{"formula": "Zn3TeO6 (zinc orthotellurate)", "sg": "C2/c, monoclinic", "case": "T = 300 K", "xc": "ML-r²SCAN", "median relaxation time of heat-carrying phonons [ps]": 7.1}
{"formula": "BiIn4AgSe8", "sg": "P-42m, tetragonal", "case": "T = 300 K", "xc": "ML-r2SCAN+rVV10", "median relaxation time of heat-carrying phonons [ps]": 10.2}
{"formula": "GaMnBa2O5", "sg": "Ima2, orthorhombic", "case": "T = 300 K", "xc": "ML-r2SCAN+U", "median relaxation time of heat-carrying phonons [ps]": 9.1}
{"formula": "NH4La(SO4)2 (ammonium lanthanum sulfate)", "sg": "P63/mmc, hexagonal", "case": "T = 300 K", "xc": "ML-r²SCAN", "median relaxation time of heat-carrying phonons [ps]": 3.36}
{"formula": "BaGeHf2O6", "sg": "Cmcm", "case": "at 300 K", "xc": "ML-r²SCAN", "median relaxation time of heat-carrying phonons [ps]": 11.7}
{"formula": "Ga3InTm3ErO12", "sg": "R-3, rhombohedral", "case": "T = 300 K", "xc": "ML-r²SCAN", "median relaxation time of heat-carrying phonons [ps]": 17.4}
{"formula": "Ba2SiS4 (barium thiosilicate)", "sg": "Pnma, orthorhombic", "case": "T = 300 K", "xc": "ML-r2SCAN+rVV10", "median relaxation time of heat-carrying phonons [ps]": 2.35}
{"formula": "La3AsP2O12", "sg": "P-1, triclinic", "case": "T = 300 K", "xc": "ML-r2SCAN+U", "median relaxation time of heat-carrying phonons [ps]": 3.52}